According to ML-r2SCAN+rVV10, melt-quenched amorphous Sb$_{27}$Sn$_{43}$Te$_{30}$ (remark: a learned potential made the glass) has a volumetric mass density of 6.1 g/cm³.
According to ML-r2SCAN+rVV10, amorphous B68Si32 oxynitride with 27% N (remark: a learned potential made the glass) has a volumetric mass density of 2.1 g/cm³.
At the ML-r2SCAN+rVV10 level, melt-quenched amorphous 98Nb$_2$O$_5$–2SiO$_2$ (mol%) (remark: a learned potential made the glass) shows a volumetric mass density of 4.1 g/cm³.
According to ML-r2SCAN+rVV10, amorphous Sb67Si28Nb5 oxide (remark: a learned potential made the glass) has a volumetric mass density of 4.7 g/cm³.
At the ML-DFT (r2SCAN) level, amorphous Fe74B15Si11 (remark: a learned potential made the glass) shows a volumetric mass density of 7.0 g/cm³.
At the ML-r2SCAN+rVV10 level, melt-quenched amorphous Si$_{0.62}$Al$_{0.19}$Ba$_{0.1}$Y$_{0.09}$O$_{1.557}$N$_{0.135}$ (remark: a learned potential made the glass) shows a volumetric mass density of 3.1 g/cm³.
According to ML-DFT (r2SCAN), melt-quenched amorphous Co$_{41}$B$_{48}$W$_{11}$ (remark: a learned potential made the glass) has a volumetric mass density of 9.4 g/cm³.
According to ML-r2SCAN+rVV10, melt-quenched amorphous 71.5TiO$_2$–24.9CaO–3.6P$_2$O$_5$ (mol%) (remark: a learned potential made the glass) has a volumetric mass density of 3.6 g/cm³.
At the ML-r2SCAN+rVV10 level, amorphous Sn50In31Ca16Al3 oxide (remark: a learned potential made the glass) shows a volumetric mass density of 6.1 g/cm³.
According to ML-DFT (r2SCAN), a-Ni$_{87}$Al$_9$Mo$_4$ (remark: a learned potential made the glass) has a volumetric mass density of 8.6 g/cm³.
At the ML-r2SCAN+rVV10 level, melt-quenched amorphous 61.2ZrO$_2$–17.6Y$_2$O$_3$–21.2HfO$_2$ (mol%) (remark: a learned potential made the glass) shows a volumetric mass density of 6.2 g/cm³.
At the ML-r2SCAN+rVV10 level, amorphous Mo50Si50 oxide (remark: a learned potential made the glass) shows a volumetric mass density of 3.5 g/cm³.
At the ML-DFT (r2SCAN) level, a-Ni$_{67}$Au$_{33}$ (remark: a learned potential made the glass) shows a volumetric mass density of 13.3 g/cm³.
At the ML-r2SCAN+rVV10 level, amorphous Zr37La36Hf27 oxynitride with 55% N (remark: a learned potential made the glass) shows a volumetric mass density of 6.9 g/cm³.
According to ML-r2SCAN+rVV10, amorphous Sn68Sb32 oxide (remark: a learned potential made the glass) has a volumetric mass density of 6.3 g/cm³.
At the ML-r2SCAN+rVV10 level, melt-quenched amorphous 42.4Al$_2$O$_3$–48.5HfO$_2$–9.1B$_2$O$_3$ (mol%) (remark: a learned potential made the glass) shows a volumetric mass density of 5.6 g/cm³.
According to ML-r2SCAN+rVV10, amorphous Hf62Al28Ta10 oxide (remark: a learned potential made the glass) has a volumetric mass density of 8.0 g/cm³.
According to ML-r2SCAN+rVV10, melt-quenched amorphous 53ZnO–26ZrO$_2$–21GeO$_2$ (mol%) (remark: a learned potential made the glass) has a volumetric mass density of 5.3 g/cm³.
According to ML-r2SCAN+rVV10, amorphous Ag23Se42Te35 (remark: a learned potential made the glass) has a volumetric mass density of 6.2 g/cm³.
At the ML-r2SCAN+rVV10 level, melt-quenched amorphous 62.5SrO–13.6Y$_2$O$_3$–23.9SiO$_2$ (mol%) (remark: a learned potential made the glass) shows a volumetric mass density of 4.3 g/cm³.
At the ML-DFT (r2SCAN) level, a-Fe$_{47}$Sn$_{38}$Co$_{12}$Si$_3$ (remark: a learned potential made the glass) shows a volumetric mass density of 7.8 g/cm³.
At the ML-r2SCAN+rVV10 level, melt-quenched amorphous 81.7SnO$_2$–18.3B$_2$O$_3$ (mol%) (remark: a learned potential made the glass) shows a volumetric mass density of 5.5 g/cm³.
At the ML-r2SCAN+rVV10 level, a-Sb$_{18}$In$_{65}$P$_{17}$ (remark: a learned potential made the glass) shows a volumetric mass density of 6.3 g/cm³.
At the ML-r2SCAN+rVV10 level, melt-quenched amorphous Ge$_{30}$Se$_{61}$Y$_9$ (remark: a learned potential made the glass) shows a volumetric mass density of 4.4 g/cm³.